Estimated by a model fitted to DFT

cubic Nb$_{3}$Pt(111) on top of L12 TmIn$_{3}$(111)
functional: ML-predicted r²SCAN+rVV10
ideal work of separation: 3 J/m²

Be(0001)/TaN-terminated TaN(10−11) (tungsten carbide structure) interface
functional: ML-predicted r²SCAN+rVV10
remark: this method has passed no lab check, and failed one on pairs that react
ideal work of separation: 3.4 J/m²

Pm-3m SmRh(111) on P-3m1 Ge2Sb2Te5(0001)
functional: ML-predicted r²SCAN+rVV10
remark: this method failed a lab check: work of separation
ideal work of separation: 2.1 J/m²

ζ-Fe2N-type W$_{2}$C(101) on top of hexagonal NbSe$_{2}$(0001)
functional: ML-predicted r²SCAN+rVV10
ideal work of separation: 2.5 J/m²